Surrogate-model predictions

Q: What does ML-r²SCAN+rVV10 give for hexagonal Ti(0001) on top of monoclinic Ba2ZnO3(010) (remark: this method failed a lab check: work of separation)?
A: The work of interfacial separation is 1.3 J m⁻².

Q: What does ML-r²SCAN+rVV10 give for body-centered cubic W(111) on top of monoclinic HfSe3(001) (remark: this method failed a lab check: work of separation)?
A: The work of interfacial separation is 2.6 J m⁻².

Q: What does ML-r²SCAN+rVV10 give for hexagonal Mg(10-10) on top of hexagonal SrTa4O11(10-12) (remark: this method failed a lab check: work of separation)?
A: The work of interfacial separation is 1.4 J m⁻².

Q: What does ML-r²SCAN+rVV10 give for hexagonal Ti2InN(0001) on top of trigonal ZrTe2(0001)?
A: The work of interfacial separation is 2 J m⁻².

Task: estimate the ML-r²SCAN+rVV10 result for P-62m Pd2Si(10-10) on P63/mmc Nb2AlC(0001).
Answer: work of interfacial separation 4.4 J m⁻²

Q: What does ML-r²SCAN+rVV10 give for trigonal TiTe2(0001) on top of face-centered cubic Pd(111)?
A: The work of interfacial separation is 1.7 J m⁻².

Task: estimate the ML-r²SCAN+rVV10 result for B1 ThSe(100) on top of orthorhombic CuSbS2(001) (remark: this method failed a lab check: work of separation).
Answer: work of interfacial separation 2 J m⁻²

Task: estimate the ML-r²SCAN+rVV10 result for P4/nmm NdOBr(001) on Pnma Sb2S3(100).
Answer: work of interfacial separation 0.2 J m⁻²

Q: What does ML-r²SCAN+rVV10 give for P4/mmm CoPt(100) on Pnma CaTiO3(001) (remark: this method failed a lab check: work of separation)?
A: The work of interfacial separation is 1.7 J m⁻².

Q: What does ML-r²SCAN+rVV10 give for high-temperature hexagonal BaAl2O4(0001) on top of cubic InAs(111)A?
A: The work of interfacial separation is 1 J m⁻².

Task: estimate the ML-r²SCAN+rVV10 result for rhombohedral KLaO2(0001) on top of orthorhombic Sc2S3(001).
Answer: work of interfacial separation 0.3 J m⁻²

Q: What does ML-r²SCAN+rVV10 give for tetragonal SrMoO4(101) on top of hexagonal GaN(10-10)?
A: The work of interfacial separation is 1 J m⁻².

Q: What does ML-r²SCAN+rVV10 give for rhombohedral Bi(0001) on top of rhombohedral KErS2(0001) (remark: this method failed a lab check: work of separation)?
A: The work of interfacial separation is 0.2 J m⁻².

Q: What does ML-r²SCAN+rVV10 give for trigonal Zr5Te6(10-11) on top of cubic ZnTe(100) (remark: this method failed a lab check: work of separation)?
A: The work of interfacial separation is 0.4 J m⁻².

Task: estimate the ML-r²SCAN+rVV10 result for YAlO3(010) covered by Zr(0001) (remark: this method failed a lab check: a work of adhesion's change between two substrates).
Answer: work of separation (WoS) 3.1 J m⁻²

Q: What does ML-r²SCAN+rVV10 give for Fm-3m LaTe(100) on Fm-3m BaF2(110) (remark: this method failed a lab check: work of separation)?
A: The work of interfacial separation is 0.6 J m⁻².